Estimates for ideal, clean interfaces

P42/mnm CrO2(110) on Fd-3m Ti2C(100) was studied in ML-r2SCAN+rVV10, where its work of separation equals 6.5 J/m^2.
Within ML-r2SCAN+rVV10, I4/mcm Ta2Si(101) on P4/mmm FePt(101) is found to have a work of separation of 3.9 J/m^2.
Within ML-r2SCAN+rVV10, a hexagonal AlB2(10-11)/monoclinic Co2Al9(011) junction is found to have a work of separation of 2.6 J/m^2.
Within ML-r2SCAN+rVV10, Pt(001) on a Mo-ended Mo2B(001) substrate (remark: this method has passed no lab check, and failed one on pairs that react) is found to have a work of separation of 6.2 J/m^2.